# A fitted model's guesses for real and hypothetical materials (not simulated directly)

Calculations on PSi5Zn [C2/m] with ML-hybrid DFT (HSE06) yield an estimated energy band gap of 0.79 eV.